ML-r2SCAN+rVV10 predicts that Fm-3m Ag(100) on P63/mmc CaIn2P2(10-10), fit 2 (remark: this method failed a lab check) has a W_sep of 0.98 J/m².
ML-DFT (r2SCAN) predicts that Ag2 Al4 Ga1 Sn1 (C2, monoclinic) has an estimated energy band gap of 0.00 eV.
ML-r2SCAN with HSE06 band edges predicts that NbNi3 in contact with α-Ga2O3(0001) (remark: this method failed a lab check) has an n-type Schottky barrier of 0.72 eV.
ML-HSE06 + spin-orbit coupling gives the junction between In0.375Ga0.625As0.75P0.25 and Al0.625Ga0.375As0.375Sb0.625, pseudomorphic on InP(001) (remark: this method failed a lab check) a band offset CBM(Al0.625Ga0.375As0.375Sb0.625) − CBM(In0.375Ga0.625As0.75P0.25) of 0.88 eV.
ML-r2SCAN with HSE06 band edges gives Ti on Cd's site in Cd5OSe4 (I-4m2) (remark: further charges may be stable) a (0/+) donor level above the valence band of 1.24 eV.
ML-r2SCAN+rVV10 predicts that As8 S9 Se3 (01-1) (P-1, triclinic) (from the bulk band edges) has an E_vac − E_VBM of 5.70 eV.
ML-r2SCAN with HSE06 band edges gives Pt5Ga3 on SiGe(110) (remark: this method failed a lab check) an n-type Schottky barrier of 0.83 eV.
ML-r2SCAN+rVV10 predicts that a film of YSi(001) [Cmcm] on BaSrTi2O6(100) [I4mm] [perovskite (110)] (remark: this method failed a lab check) has a W_sep of 1.57 J/m².